Estimated by a model fitted to DFT

R-3m RbHoO2(10-11) on a R-3m KNdTe2(10-14) substrate by ML-estimated r2SCAN+rVV10 → work of separation W_sep 0.63 J/m2
P2_12_12 Pd7Se4(010) on a P6_3/mmc CaIn2P2(0001) substrate by ML-estimated r2SCAN+rVV10 (remark: this method failed a lab check: work of separation) → work of separation W_sep 2.2 J/m2
Pm-3n niobium-germanium(110) on a Fm-3m silver(111) substrate by ML-estimated r2SCAN+rVV10 → work of separation W_sep 2.6 J/m2
I41/amd Sn(110) on Pm-3m LaCd(111) by ML-estimated r2SCAN+rVV10 → work of separation W_sep 2.46 J/m2
Pm-3m ruthenium aluminide (100) on a R-3m thallium bismuth sulfide (10-14) substrate by ML-estimated r2SCAN+rVV10 (remark: this method failed a lab check: work of separation) → work of separation W_sep 3.73 J/m2
Pm-3m ThRh3(100) on a P6_3/mmc molybdenum diselenide (0001) substrate by ML-estimated r2SCAN+rVV10 (remark: this method failed a lab check: work of separation) → work of separation W_sep 1.68 J/m2
Tl(0001) on Sc2Si2O7(110) (thortveitite structure) by ML-estimated r2SCAN+rVV10 (remark: this method failed a lab check: a work of adhesion's change between two substrates) → work of separation W_sep 0.4 J/m2
Pm-3m TiRu(100) on a Fm-3m lead sulfide (110) substrate by ML-estimated r2SCAN+rVV10 (remark: this method failed a lab check: work of separation) → work of separation W_sep 2.4 J/m2
Pm-3m YPt3(100) on a Fm-3m cobalt disilicide (110) substrate by ML-estimated r2SCAN+rVV10 → work of separation W_sep 4.2 J/m2
Pm-3m thorium monotelluride (110) on a Pm-3n Nb3Te(110) substrate by ML-estimated r2SCAN+rVV10 → work of separation W_sep 2.67 J/m2
Pm-3m NdCd(100) on a Fm-3m lead telluride (110) substrate by ML-estimated r2SCAN+rVV10 (remark: this method failed a lab check: work of separation) → work of separation W_sep 1.78 J/m2
Imm2 Cu2SnTe3(101) on a R-3 scandium chloride (0001) substrate by ML-estimated r2SCAN+rVV10 (remark: this method failed a lab check: work of separation) → work of separation W_sep 0.18 J/m2
Pm-3m SrTl(111) on a Pnma germanium monosulfide (100) substrate by ML-estimated r2SCAN+rVV10 (remark: this method failed a lab check: work of separation) → work of separation W_sep 0.87 J/m2
Fm-3m PtSn2(110) on Im-3m Li(110) by ML-estimated r2SCAN+rVV10 → work of separation W_sep 1.71 J/m2
C2/c SnNb2O6(100) on Fdd2 Au2O3(010) by ML-estimated r2SCAN+rVV10 → work of separation W_sep 1.23 J/m2
Pm-3m SrMg(110) on Cmc21 BaZnF4(010) by ML-estimated r2SCAN+rVV10 (remark: this method failed a lab check: work of separation) → work of separation W_sep 0.8 J/m2
Cmcm CaAg(001) on P31c Si3N4(10-10) by ML-estimated r2SCAN+rVV10 (remark: this method failed a lab check: work of separation) → work of separation W_sep 2.46 J/m2
P6222 NbSi2(0001) on Pm-3m ZrRu(100) by ML-estimated r2SCAN+rVV10 → work of separation W_sep 4.87 J/m2
P-6m2 niobium nitride (10-10) on a P6_3/m praseodymium bromide (10-11) substrate by ML-estimated r2SCAN+rVV10 (remark: this method failed a lab check: work of separation) → work of separation W_sep 0.28 J/m2
Im-3m iron(110) on a P6_3/mmc BaAgSb(0001) substrate by ML-estimated r2SCAN+rVV10 (remark: this method failed a lab check: work of separation) → work of separation W_sep 0.77 J/m2
Fm-3m yttrium dihydride (110) on a R-3m bismuth telluride (0001) substrate by ML-estimated r2SCAN+rVV10 (remark: this method failed a lab check: work of separation) → work of separation W_sep 1.13 J/m2
Pnma Ni3B(001) on P42/mnm MoO2(100) by ML-estimated r2SCAN+rVV10 → work of separation W_sep 2 J/m2
P6_3/mmc thulium(10-10) on a P6/mmm BaAg5(10-10) substrate by ML-estimated r2SCAN+rVV10 → work of separation W_sep 2.28 J/m2
Pm-3n Mo3Ga(111) on a P6_3/mmc molybdenum ditelluride (0001) substrate by ML-estimated r2SCAN+rVV10 (remark: this method failed a lab check: work of separation) → work of separation W_sep 1.51 J/m2